Estimates from a network trained on simulations for possibly hypothetical materials (not first-principles results)

ML-HSE06 + spin-orbit coupling run on InAs0.375P0.625/In0.1875Al0.8125As0.125Sb0.875 on GaSb(001) (remark: this method failed a lab check) finished: valence-band offset (InAs₀.₃₇₅P₀.₆₂₅ minus In₀.₁₈₇₅Al₀.₈₁₂₅As₀.₁₂₅Sb₀.₈₇₅) = -0.39 eV
ML-r²SCAN on a learned potential's paths run on Sr4Zn3Ge [C2/m], Sr migration by the interstitial mechanism, path: the easiest finished: diffusion energy barrier = 0.22 eV
ML-DFT (r2SCAN) run on amorphous As42Ge7Se51 (remark: a learned potential made the glass) finished: ε_s = 10.9
ML-r²SCAN with HSE06's shift run on amorphous Zr₃₂As₁₃Te₇Se₄₈ (at.%) (remark: a learned potential made the glass; this method failed a lab check) finished: predicted optical band gap E_g from the Tauc plot = 1.70 eV
ML-r²SCAN+rVV10 run on B₁₁H₁₂N₂O [P2₁] finished: predicted electronic band gap = 4.04 eV
ML-DFT (r2SCAN) run on Ag₂GaPd [Fmmm] finished: formation enthalpy = -0.20 eV/atom
an ML model of the study of a defect (r²SCAN, against HSE06's band edges) run on CuGaOS [P2₁/c], lithium in an interstitial position (Liᵢ) (remark: further charges may be stable) finished: defect formation energy at mid-gap under the most favorable growth conditions = 1.37 eV
ML-hybrid DFT (HSE06) run on Ba₂F₆Pd (100) surface [Cmce], from the bulk band edges finished: ionization potential (IP) = 8.05 eV
an ML model of a dielectric-dependent hybrid + spin-orbit coupling run on β-Al1.5Ga0.5O3/β-Al0.25In0.5Ga1.25O3 on β-Ga2O3(001) (remark: this method failed a lab check) finished: conduction-band offset (β-Al₀.₂₅In₀.₅Ga₁.₂₅O₃ minus β-Al₁.₅Ga₀.₅O₃) = -1.45 eV
ML-DFT (r2SCAN) run on ErPt₃/Si(100) Schottky junction finished: energy per unit interface area = -0.30 J m-2
ML-DFT (r2SCAN) run on Ga5NbRh4 [P4/mmm] finished: formation enthalpy = -0.61 eV/atom
ML-r²SCAN with HSE06 band edges run on OsB2 on InP(110) (remark: this method failed a lab check) finished: barrier height Φ_Bn = 0.16 eV
ML-DFT (r2SCAN) run on AlClH₄Na₂O₄ [P4/nmm] finished: formation enthalpy = -1.80 eV/atom
ML-r²SCAN+rVV10 run on CaI₃O₄Sb₃ [I4mm] finished: formation enthalpy = -1.41 eV/atom
ML-r²SCAN+rVV10 with HSE06 band edges run on rutile IrO₂(100)/cubic AlAs(100) (remark: this method failed a lab check) finished: barrier height Φ_Bn = 1.51 eV
an ML model of a dielectric-dependent hybrid + spin-orbit coupling run on Ca0.5Pb0.5Hf0.5Ti0.5O3/KTaO3 on KTaO3(001) (remark: this method failed a lab check) finished: valence-band offset (Ca₀.₅Pb₀.₅Hf₀.₅Ti₀.₅O₃ minus KTaO₃) = 1.25 eV
ML-r²SCAN+rVV10 run on amorphous Hf50Lu39Si11 oxynitride with 30% N (remark: a learned potential made the glass) finished: E-modulus = 138 GPa
ML-r²SCAN+rVV10 run on α-MoB(001)/rhombohedral NiBr₂(0001) (remark: this method failed a lab check) finished: work of separation = 0.56 J m-2
ML-r²SCAN+rVV10 run on LaSb₃Sr₃ [P6₃/mmc] finished: predicted electronic band gap = 0.57 eV
ML-r²SCAN+rVV10 run on CeLi₂O₄Rb₂ [C2/m] finished: m_h* = 5.1 m0
ML-DFT (r2SCAN) run on LaYBe6In4O15 [P1] finished: total (electronic + ionic) dielectric constant = 16.0
ML-HSE06 on a learned potential's paths run on CaGeAs2 [I-42d], Ca migration by the vacancy mechanism, charge: 2, path: the easiest finished: diffusion energy barrier = 0.52 eV
an ML model of a learned potential run on amorphous Ge₂₃As₉Se₆₈ (at.%) finished: ρ_mass = 3.95 g cm⁻³
ML-r²SCAN+rVV10 run on GeLiNaSe₂ [C2/m] finished: electron band mass = 0.36 m0
ML-r²SCAN on a learned potential's paths run on CuCo7 [Fm-3m], Co migration by the vacancy mechanism, path: the easiest finished: diffusion energy barrier = 0.93 eV
ML-r²SCAN+rVV10 run on O₁₂Rb₄Ti₅ (011̄3) surface [P3̄m1] finished: surface energy γ = 0.83 J m-2
ML-DFT (r2SCAN) run on Ca3In6Pd11 [I-4] finished: compression modulus = 98 GPa
ML-r²SCAN with HSE06 band edges run on NiAs₂/InGaP₂(110) Schottky junction (remark: this method failed a lab check) finished: barrier height Φ_Bn = 0.94 eV
ML-r²SCAN with HSE06 band edges run on MoNi₃/GaSb(110) Schottky junction (remark: this method failed a lab check) finished: barrier height Φ_Bn = 0.29 eV
ML-r²SCAN with hybrid band edges run on Si₀.₈Al₀.₂O₁.₉ on top of SiGe (remark: a learned potential made the glass; this method failed a lab check) finished: conduction-band offset (Si₀.₈Al₀.₂O₁.₉ minus SiGe) = 3.47 eV
ML-r²SCAN+rVV10 run on monolayer SnSe on Tl(0001) finished: rigid work of separation = 0.54 J m-2
ML-DFT (r2SCAN) run on Cl₇HfInTa [R3̄] finished: shear elastic modulus = 6.9 GPa